According to ML-RPBE, Hf₇SiN₈(331) surface (Fm3̄m) has an E_ads(C) from RPBE of 2.13 eV.

According to an ML model of the study of adsorption in HSE06+D4 (starting from r2SCAN's structures), CaPdB₂O₆(101̄4) surface (R3̄) has an adsorption energy E_ads of NH₂ calculated using HSE06 with the D4 dispersion correction of -0.30 eV.

At the ML-BEEF-vdW, on RPBE's structures level, Nb₂Zr₄B₃(120) surface (Pmn2₁) shows an O adsorption energy (BEEF-vdW) of -3.22 eV.

At the ML model of the study of adsorption in HSE06 (starting from r2SCAN+rVV10's structures) level, Au₁₁Ga₄Al₂Sm₃Sr₃(112̄0) surface (P3m1) shows a CO adsorption energy (HSE06) of -0.96 eV.

According to an ML model of the study of adsorption in HSE06+D4 (starting from r2SCAN+rVV10's structures), Ti₂Sb₃Ni₁₃Te₂(001) surface (P4̄m2) has an adsorption energy E_ads of CO calculated using HSE06 with the D4 dispersion correction of -0.27 eV.

According to an ML model of the study of adsorption in HSE06 (starting from r2SCAN's structures), In₂RuHf₆(201) surface (P2/m) has a CO adsorption energy (HSE06) of -2.97 eV.

At the ML model of the study of adsorption in HSE06+D4 (starting from r2SCAN's structures) level, Sr₃Au₂La(113̄) surface (C2/m) shows an adsorption energy E_ads of OH calculated using HSE06 with the D4 dispersion correction of -2.39 eV.

At the ML-r2SCAN meta-GGA level, B2 RhHf(110) surface shows an adsorption energy E_ads of S at the r2SCAN level of -3.03 eV.

According to ML-BEEF-vdW, on RPBE's structures, the (011) surface of Er5Ta3Hg2Te5P3 (P1) has a H adsorption energy (BEEF-vdW) of -0.50 eV.

According to ML-RPBE, ScSe₂S(301̄) surface (P2₁/m) has an E_ads(H) from RPBE of 0.20 eV.

According to ML-RPBE, the (011) surface of Y2InGe2 (Cmmm) has an E_ads(H) from RPBE of -0.10 eV.

According to an ML model of the study of adsorption in HSE06 (starting from r2SCAN's structures), Be₃Mn₁₀B₃(213) surface (I4/mcm) has a DFT-HSE06 adsorption energy of atomic oxygen of -1.68 eV.

According to ML-RPBE, the (112) surface of Ti5Zn3 (P4/mmm) has an E_ads(H) from RPBE of -1.02 eV.

At the ML model of the study of adsorption in HSE06 (starting from r2SCAN+rVV10's structures) level, the (101) surface of Ba5Pd2Ag (I4/mcm) shows a CO adsorption energy (HSE06) of -1.28 eV.

At the ML-r2SCAN meta-GGA level, AgCuK₄As₂(111) surface (C2/m) shows an energy of adsorption of NH₃ (r²SCAN meta-GGA) of -0.57 eV.

According to an ML model of the study of adsorption in HSE06+D4 (starting from r2SCAN's structures), Ni₉Nb₂Mg(001) surface (P4/mmm) has an adsorption energy E_ads of OH calculated using HSE06 with the D4 dispersion correction of -1.22 eV.

At the ML-RPBE level, Mg₃LaO₄(110) surface (Pm3̄n) shows an E_ads(Cl) from RPBE of -2.57 eV.

According to an ML model of the study of adsorption in HSE06 (starting from r2SCAN's structures), AlPtNi₃Ti₃Ge₄(0001) surface (R3m) has a DFT-HSE06 adsorption energy of atomic oxygen of -0.39 eV.

According to an ML model of the study of adsorption in HSE06+D4 (starting from r2SCAN's structures), Pd₂Fe₂Zn₂La₃(100) surface (Pnnm) has an adsorption energy E_ads of OH calculated using HSE06 with the D4 dispersion correction of -2.07 eV.

At the ML-RPBE level, InLa₄Ge₃(001) surface (P4₁22) shows an E_ads(N) from RPBE of -1.04 eV.

At the ML-RPBE level, the (112) surface of HoNiIn5 (P4/mmm) shows an E_ads(O) from RPBE of -0.52 eV.

According to an ML model of the study of adsorption in HSE06 (starting from r2SCAN+rVV10's structures), RhSn₆Fe₂(11̄1) surface (P1̄) has a CO adsorption energy (HSE06) of -1.35 eV.

At the ML-RPBE level, Rh₅Gd₂Si₄(201̄) surface (C2/m) shows an E_ads(N) from RPBE of -0.45 eV.

At the ML model of the study of adsorption in HSE06+D4 (starting from r2SCAN's structures) level, the (001) surface of Hf2TaCP2 (I4/mmm) shows a ΔE_ads of H (HSE06-D4) of 0.14 eV.

At the ML-r2SCAN meta-GGA level, Sn₃₂GeBi₃₀Te(110) surface (P4̄3m) shows an adsorption energy E_ads of H at the r2SCAN level of 0.09 eV.

According to an ML model of the study of adsorption in HSE06 (starting from r2SCAN's structures), Al₂AgMn(112) surface (P4/mmm) has a COOH adsorption energy (HSE06) of -1.03 eV.

At the ML-RPBE level, Pd₂CuTa₅(110) surface (I4/mcm) shows an E_ads(S) from RPBE of -3.17 eV.

According to an ML model of the study of adsorption in HSE06 (starting from r2SCAN+rVV10's structures), CuMgLaP₂(112̄0) surface (P3m1) has a DFT-HSE06 adsorption energy of atomic hydrogen of 0.16 eV.

At the ML model of the study of adsorption in HSE06 (starting from r2SCAN's structures) level, C₁₀H₂₀CuN₂O₄(010) surface (P1) shows a DFT-HSE06 adsorption energy of atomic fluorine of 0.94 eV.

According to ML-RPBE, ZnNi(101) surface (P4/mmm) has an E_ads(H) from RPBE of -0.44 eV.

According to ML-RPBE, CrSbNb₂(201) surface (P4/mmm) has an E_ads(O) from RPBE of -1.79 eV.

According to an ML model of the study of adsorption in HSE06 (starting from r2SCAN+rVV10's structures), the (0001) surface of ScZnCo14 (P-6m2) has a CO adsorption energy (HSE06) of -1.74 eV.